Formula & Method & Remark & CBM of the film relative to the substrate [eV] \\
\hline
rhombohedral Fe2O3 (0001)/zinc-blende ZnTe (110) heterojunction & ML-r2SCAN+rVV10 with HSE06 band edges & - & -0.1 \\
Pm-3m CsPbBr3(110) on F-43m ScNiSb(110) & ML-r2SCAN+rVV10 with HSE06 band edges & - & -0.3 \\
Fm-3m SrS(100) on P-3m1 Li2CeP2(0001) & ML-r2SCAN+rVV10 with HSE06 band edges & - & 0.8 \\
rhombohedral RbTmS2 (10-11)/rhombohedral AlF3 (01-12) heterojunction & ML-r2SCAN+rVV10 with HSE06 band edges & 4f levels left out & -0.9 \\
cubic SrTe (100)/rhombohedral Sb2Te3 (0001) heterojunction & ML-r2SCAN+rVV10 with HSE06 band edges & - & 2.0 \\
F-43m AlSb(110) on R-3 Zn2SiO4(21-31) & ML-r2SCAN+rVV10 with HSE06 band edges & - & 0.0 \\
P-4m2 Ga2AsP(100) [zincblende (110)] on C2/c Ta2O5(100) & ML-r2SCAN+rVV10 with HSE06 band edges & - & 0.6 \\
cubic RbCl (100)/rhombohedral RbLuS2 (0001) heterojunction & ML-r2SCAN+rVV10 with HSE06 band edges & - & -0.6 \\